Surrogate-model predictions

* wurtzite AlN (space group P63mc), interstitial Al next to interstitial Co: surrogate HSE binding energy of the complex (energy cost of separating the pair) for Al_i^+ + Co_i^0 ⇌ (Al_i–Co_i)^+ 1.1 eV
* θ-Al2O3 (space group C2/m, #12), F interstitial migration, q=+1: ML-estimated HSE migration barrier 1.88 eV